Q: What does ML-r2SCAN+rVV10 give for trigonal tellurium(10-10)/skutterudite cobalt triantimonide (110) (remark: this method failed a lab check)?
A: The ideal work of separation is 1.13 J m-2.